# Estimates from a network trained on simulations for real and hypothetical materials (not simulated directly)

La3MoO6 (R-3) by ML-r2SCAN+U shifted to the HSE06 gap → long-wavelength birefringence 0.029
GaBiO2S (P21/m) by ML-r2SCAN shifted to the HSE06 gap + SOC → long-wavelength birefringence 0.191
C₂₄H₃₂VN₈Se₄ (P-1) by ML-r2SCAN+rVV10 shifted to the HSE06 gap → long-wavelength birefringence 0.232
CsCdAlF₆ (Imma) by ML-r2SCAN shifted to the HSE06 gap → long-wavelength birefringence 0.0053
CsGeAl3O7 (C2) by ML-r2SCAN shifted to the HSE06 gap → long-wavelength birefringence 0.0113
C14Cs15N5O4 (Cmce) by ML-r2SCAN+rVV10 shifted to the HSE06 gap → long-wavelength birefringence 0.035
BaSnMnS3 (Cmcm) by ML-r2SCAN+rVV10 shifted to the HSE06 gap → long-wavelength birefringence 0.160
FeV2(AsO4)3 (P-1) by ML-r2SCAN+U shifted to the HSE06 gap → long-wavelength birefringence 0.252
C₁₄H₁₅ClO₂S (P-1) by ML-r2SCAN+rVV10 shifted to the HSE06 gap → long-wavelength birefringence 0.266
BaMg₂VF₈ (Cmmm) by ML-r2SCAN+U shifted to the HSE06 gap → long-wavelength birefringence 0.0203
RbCs₂Al₃F₁₂ (R-3m) by ML-r2SCAN shifted to the HSE06 gap → long-wavelength birefringence 0.0041
Sr₂GaAlS₅ (Cmc2₁) by ML-r2SCAN+rVV10 shifted to the HSE06 gap → long-wavelength birefringence 0.060
SrGa₂SiO₆ (P2₁/c) by ML-r2SCAN shifted to the HSE06 gap + SOC → long-wavelength birefringence 0.034
Ag₃BiAs₂S₆ (P-1) by ML-r2SCAN shifted to the HSE06 gap → long-wavelength birefringence 0.171
Cr₇Ge₇Mo₈O₄₅ (P3) by ML-r2SCAN+U shifted to the HSE06 gap → long-wavelength birefringence 0.068
Na7O2Br3 (I4/mmm) by ML-r2SCAN shifted to the HSE06 gap → long-wavelength birefringence 0.0031
Na3Sb3ZrS8 (R-3m) by ML-r2SCAN+rVV10 shifted to the HSE06 gap → long-wavelength birefringence 0.58
Y3WO7 (C2221) by ML-r2SCAN+U shifted to the HSE06 gap → long-wavelength birefringence 0.065
Au₂TaPt₃Sb₃ (Cc) by ML-r2SCAN shifted to the HSE06 gap → long-wavelength birefringence 0.145
Ca₈Sb₅Br (I-4) by ML-r2SCAN+rVV10 shifted to the HSE06 gap → long-wavelength birefringence 0.041
KNiFe(AsO₄)₂ (P2₁/c) by ML-r2SCAN+U shifted to the HSE06 gap → long-wavelength birefringence 0.034
Na₂HfTeO₆ (P2₁/c) by ML-r2SCAN shifted to the HSE06 gap → long-wavelength birefringence 0.0045
K₂Er₂O(BO₃)₂ (P31m) by ML-r2SCAN shifted to the HSE06 gap → long-wavelength birefringence 0.0197
KCeCdSe₃ (Cmcm) by ML-r2SCAN+rVV10 shifted to the HSE06 gap → long-wavelength birefringence 0.099
BaLa₂Se₄ (Pnma) by ML-r2SCAN+rVV10 shifted to the HSE06 gap → long-wavelength birefringence 0.045
Y₃VCdW₃Cl₄O₁₅ (P2₁) by ML-r2SCAN shifted to the HSE06 gap → long-wavelength birefringence 0.053
PtSbO2Cl (P1) by ML-r2SCAN+U+rVV10 shifted to the HSE06 gap → long-wavelength birefringence 0.226
Cs₂Sr₂S₃ (I2₁2₁2₁) by ML-r2SCAN shifted to the HSE06 gap → long-wavelength birefringence 0.0146
Ag₂CoMgF₆ (P-1) by ML-r2SCAN+U shifted to the HSE06 gap → long-wavelength birefringence 0.0059
PtGe₃O₉ (C2/c) by ML-r2SCAN shifted to the HSE06 gap → long-wavelength birefringence 0.166
CaLaMgScV₂O₁₀ (P2/c) by ML-r2SCAN shifted to the HSE06 gap + SOC → long-wavelength birefringence 0.063
MnSe₃N₉ (Cc) by ML-r2SCAN+U shifted to the HSE06 gap → long-wavelength birefringence 0.42